To the reader: each result here is what a machine-learned model estimates the named functional would give, not a calculation or measurement. Some random noise has been added.

For the interstitial trapping energy for a monovacancy with four Zn substituted in its first shell in silicon with a single F interstitial attached (remark: all defects neutral), the estimated HSE06 value is 3.0 eV.
If you need the interfacial work of separation (both surfaces relaxed, impurity retained by the one that binds it more strongly) for MoB2(10-14) (rhombohedral MoB2 structure) covered first with an amount of S equivalent to 0.42 ML and then with Ir(111) (remark: not checked against measurements), estimated r2SCAN gives about 0.7 J/m².
The estimated HSE06 result for the defect-pair binding energy (all species neutral, positive for attraction) of a complex of the Cr-on-Ge substitution and the B_i defect at nearest-neighbour separation in Ge is 2.3 eV.
The bulk-to-interface transfer energy (dopant energy at the best interface site minus that in the semiconductor) that estimated r2SCAN assigns to the amorphous Lu0.8Ti0.2O1.6/Si(001) heterointerface hosting the C interstitial (remark: an idealized interface; a learned potential made the glass) is about -0.85 eV.
We consider the Ag interstitial adjacent to one vanadium atom in place of a host Si atom in Si, for which the estimated HSE06 pair dissociation energy (energy needed to split the neutral pair into isolated neutral defects) is about 1.5 eV.
Entry for Hf at an interstitial site and an extra vanadium atom between lattice sites in adjacent positions in the germanium lattice: estimated HSE06 defect-pair binding energy (all species neutral, positive for attraction) = 1.6 eV.
With the estimated HSE06 functional, the pair binding strength (energy by which the neutral pair lies below its separate neutral constituents) for the 1NN complex of one N atom in an interstitial position with Pd at an interstitial site in ZnS works out to 2.99 eV.
Evaluating the relaxed adhesion energy (work per area to split the interface, minimized over which surface keeps the impurity) for the Cd(0001)/baddeleyite-type ZrO2(111) stack with 0.94 ML of Cl between the layers (remark: not checked against measurements) with estimated r2SCAN gives 0.5 J/m².
With the estimated r2SCAN functional, the bulk-to-interface transfer energy (dopant energy at the best interface site minus that in the semiconductor) for Ga substituting for Si at the boundary between Si(001) and a film of amorphous B0.9Hf0.1O1.55 (remark: an idealized interface; a learned potential made the glass) works out to about -0.1 eV.
Estimated HSE06 predicts the pair binding strength (energy by which the neutral pair lies below its separate neutral constituents) for substitutional W on the Si site in the first coordination shell of substitutional Sr on the Ge site in SiGe to be about 2.52 eV.
We report the estimated HSE06 defect-pair binding energy (all species neutral, positive for attraction) for the nearest-neighbour pair of an extra H atom between lattice sites and a single Ba atom replacing Si in SiGe, ordered as zinc blende (the real alloy is random) as 2.2 eV.
With the estimated HSE06 functional, the association energy (energy released on pairing, with all species neutral) for Na on the Si sublattice and an extra Na atom between lattice sites on neighbouring sites in SiGe works out to about 1.9 eV.
Our estimated HSE06 estimate of the binding energy (drop in energy from two distant neutral defects to one neutral pair) for an extra Cu atom between lattice sites with Hf at an interstitial site as its nearest neighbour in Ga2O3 (C2/m) is -1.15 eV.
In estimated r2SCAN+rVV10, the relaxed separation energy per unit area associated with Re(0001) in contact with baddeleyite-type ZrO2(-111) across an interface containing O at a coverage of 0.79 ML (remark: this method failed a lab check: a work of adhesion's change between two substrates) is 0.6 J/m2.
If you need the interstitial binding energy (relative to the existing neutral cluster and a distant neutral interstitial, positive if bound) for the complex formed when a single Li interstitial joins a complex of one vacancy and four Te on adjoining lattice sites in silicon, estimated HSE06 gives about 0.23 eV.
The table lists the estimated HSE06 pair binding strength (energy by which the neutral pair lies below its separate neutral constituents) for the first-neighbour pair formed by Sr at a site normally held by Si and Ag at an interstitial site in Si as 2.6 eV.
Going by estimated HSE06, the defect binding energy (pair and separate parts all uncharged, positive means bound) for Si occupying one Ge site immediately neighbouring one Br atom in place of a host Ge atom in germanium should be 0.4 eV.
For the Cr_i defect located at the Si(111)/RhGa (relaxed from COD 1540930) boundary (remark: an idealized interface), the segregation energy per dopant atom at the estimated r2SCAN level of theory is about -2.1 eV.
